These calculated values have been blurred a little, so none is exact

approximate hybrid DFT (HSE06) predicts that germanium-site silicon complexed with germanium-site hafnium in α-quartz GeO$_2$ has a trap level E$_t$ − E$_v$ (+/0) of -0.24 eV.
approximate hybrid DFT (HSE06) gives a molybdenum monovacancy complexed with molybdenum-site tungsten in molybdenite (MoS$_2$) (P6$_3$/mmc, #194) a trap level E$_t$ − E$_v$ (0/-) of 0.12 eV.
approximate hybrid DFT (HSE06) gives an oxygen monovacancy complexed with aluminum-site gallium in alpha-Al$_2$O$_3$ (R$\bar{3}$c, #167) a trap level E$_t$ − E$_v$ (2+/0) of 3.77 eV.
approximate hybrid DFT (HSE06) predicts that a fluorine interstitial complexed with a calcium monovacancy in α-CaF$_2$ has a trap level E$_t$ − E$_v$ (-/2-) of 2.93 eV.
approximate hybrid DFT (HSE06) gives carbon-site oxygen complexed with antisite carbon on the silicon sublattice in 3C-SiC (F$\bar{4}$3m, #216) (remark: at or just beyond a band edge in HSE06) a trap level E$_t$ − E$_v$ (+/0) of 1.92 eV.
approximate hybrid DFT (HSE06) gives hafnium-site scandium complexed with oxygen-site carbon in ordered Hf$_{0.5}$Zr$_{0.5}$O$_2$ (Pc, #7) (ordered alloy) (remark: the host may rearrange around C_O–Sc_Hf(+5); C_O–Sc_Hf(+5) may not be converged; the host may rearrange around C_O–Sc_Hf(+3)) a trap level E$_t$ − E$_v$ (5+/3+) of 1.64 eV.
approximate hybrid DFT (HSE06) gives a germanium monovacancy complexed with silicon-site phosphorus in zinc-blende Si$_{0.5}$Ge$_{0.5}$ (ordered alloy) (remark: P_Si–v_Ge(-1) can rearrange into a lower defect; P_Si–v_Ge(-2) can rearrange into a lower defect) a trap level E$_t$ − E$_v$ (-/2-) of 0.91 eV.
approximate hybrid DFT (HSE06) predicts that nitrogen in an interstitial position complexed with hydrogen in an interstitial position in monoclinic HfO$_2$ (P2$_1$/c, #14) (remark: H_i–N_i can rearrange into a lower defect) has a trap level E$_t$ − E$_v$ (2+/0) of 1.89 eV.
approximate hybrid DFT (HSE06) predicts that N on B's site next to a vacancy of B in h-BN (P63/mmc) has a trap level E$_t$ − E$_v$ (-/2-) of 4.17 eV.
approximate hybrid DFT (HSE06) gives indium-site zinc complexed with indium-site tin in bixbyite In$_2$O$_3$ a trap level E$_t$ − E$_v$ (+/0) of 0.56 eV.
approximate hybrid DFT (HSE06) gives hydrogen in an interstitial position complexed with zirconium-site tantalum in monoclinic ZrO$_2$ (P2$_1$/c, #14) a trap level E$_t$ − E$_v$ (2+/0) of 4.41 eV.
approximate hybrid DFT (HSE06) predicts that magnesium-site boron complexed with magnesium-site aluminum in rock-salt MgO (remark: Al_Mg–B_Mg(-1) has rearranged away from the named sites; Al_Mg–B_Mg can rearrange into a lower defect) has a trap level E$_t$ − E$_v$ (+/-) of 5.47 eV.
approximate hybrid DFT (HSE06) gives hydrogen in an interstitial position complexed with arsenic-site selenium in zinc-blende GaAs a trap level E$_t$ − E$_v$ (2+/0) of 0.45 eV.
approximate hybrid DFT (HSE06) predicts that an aluminum monovacancy complexed with aluminum-site boron in wurtzite AlN (P6$_3$mc, #186) (remark: B_Al–v_Al can rearrange into a lower defect) has a trap level E$_t$ − E$_v$ (+/0) of 0.86 eV.
approximate hybrid DFT (HSE06) gives Zn on Cu's site next to a vacancy of O in Cu2O (Pn-3m) a trap level E$_t$ − E$_v$ (+/0) of 1.27 eV.
approximate hybrid DFT (HSE06) predicts that hydrogen in an interstitial position complexed with lanthanum-site strontium in A-La$_2$O$_3$ (remark: the host may rearrange around Sr_La–H_i(+1)) has a trap level E$_t$ − E$_v$ (+/0) of 0.37 eV.
approximate hybrid DFT (HSE06) gives a phosphorus-vacancy complex in cubic diamond (C) a trap level E$_t$ − E$_v$ (0/-) of 1.44 eV.
approximate hybrid DFT (HSE06) gives a scandium monovacancy complexed with scandium-site magnesium in cubic Sc$_2$O$_3$ (Ia$\bar{3}$, #206) (remark: Mg_Sc–v_Sc(+2) can rearrange into a lower defect; the host may rearrange around Mg_Sc–v_Sc(+2); Mg_Sc–v_Sc(+1) can rearrange into a lower defect; the host may rearrange around Mg_Sc–v_Sc(+1)) a trap level E$_t$ − E$_v$ (2+/+) of 0.47 eV.
approximate hybrid DFT (HSE06) gives a silicon interstitial in c-Si a trap level E$_t$ − E$_v$ (2+/0) of 1.19 eV.
approximate hybrid DFT (HSE06) gives Al on Si's site next to C on N's site in Si2N2O (Cmc21) (remark: the host may rearrange around Al_Si–C_N(+2)) a trap level E$_t$ − E$_v$ (2+/0) of 0.9 eV.
approximate hybrid DFT (HSE06) predicts that an indium monovacancy complexed with zinc-site magnesium in InGaZnO$_4$ (indium gallium zinc oxide) (P2/m, #10) (ordered alloy) (remark: the host may rearrange around Mg_Zn–v_In(0); Mg_Zn–v_In(-2) can rearrange into a lower defect; Mg_Zn–v_In can rearrange into a lower defect) has a trap level E$_t$ − E$_v$ (0/2-) of 0.99 eV.
approximate hybrid DFT (HSE06) gives an oxygen monovacancy complexed with oxygen-site nitrogen in rhombohedral LaAlO$_3$ (R$\bar{3}$c, #167) (remark: N_O–v_O(+6) may not be converged; N_O–v_O(+5) may not be converged) a trap level E$_t$ − E$_v$ (6+/5+) of 0.34 eV.